Machine-learning estimates, not calculations

Pm-3m Ni3Si(100) on Fm-3m ScSe(100) / surrogate r²SCAN+rVV10 / work of separation (WoS): 2.69 J/m^2
C2/c CaGa4O7(20-1) on P-3m1 BaMg2As2(0001) / surrogate r²SCAN+rVV10 / work of separation (WoS): 2.11 J/m^2
trigonal TiTe$_{2}$(0001)/orthorhombic Zr$_{3}$AlN(021) / surrogate r²SCAN+rVV10 / work of separation (WoS): 1.64 J/m^2
A-type Nd$_{2}$O$_{3}$(01$\bar{1}$1)/rhombohedral YOF(01$\bar{1}$2) / surrogate r²SCAN+rVV10 / work of separation (WoS): 1.51 J/m^2